Surrogate-model predictions

TiSi₂ (021) [Cmcm]/Na (110) [Im3̄m] / surrogate r2SCAN+rVV10 / interfacial work of separation 1.37 J/m2
Ta (100) [Im3̄m]/YSi (111) [Cmcm] / surrogate r2SCAN+rVV10 / interfacial work of separation 2.86 J/m2